# Properties predicted by machine learning for possibly hypothetical materials (not simulated directly)

Calculations on K7O2IBr2 (space group I4/mmm, no. 139) with ML-r²SCAN yield a clamped-ion dielectric permittivity ε(∞) of 2.70.
With ML-r²SCAN, we obtain for Y2MgRh5Si2 (space group Pmmn, no. 59) an enthalpy of formation of -0.96 eV per atom.
With ML-r2SCAN with HSE06 band edges, we obtain for the Be5Au–β-Ga2O3(100) interface (remark: this method failed a lab check) a Schottky barrier height for electrons of -0.13 eV.
Calculations on melt-quenched amorphous Si27.5Zn8.7O63.8 with ML-r2SCAN+rVV10 (remark: a learned potential made the glass) yield an E-modulus of 61 GPa.